Estimates for ideal, clean interfaces

ML-estimated r²SCAN+rVV10 predicts that Fm-3m TaN(100) on P42/mnm FeGa3(101) (remark: this method failed a lab check: work of separation) has an ideal work of separation of 2.24 J m⁻².

ML-estimated r²SCAN+rVV10 predicts that YTaO4(010) covered by Ba(110) (remark: this method failed a lab check: a work of adhesion's change between two substrates) has an ideal work of separation of 0.92 J m⁻².